These calculated values have been blurred a little, so none is exact

{"formula": "polar orthorhombic HfO2", "case": "La on Hf's site next to Ta on Hf's site", "xc": "approximate HSE06", "remark": "the host may rearrange around La_Hf–Ta_Hf(+2)", "(+2/+1) level measured from the valence band maximum [eV]": 1.29}
{"formula": "θ-Al2O3", "sg": "C2/m", "case": "F on O's site next to interstitial H", "xc": "approximate HSE06", "transition level above valence band (0/-2) [eV]": 6.31}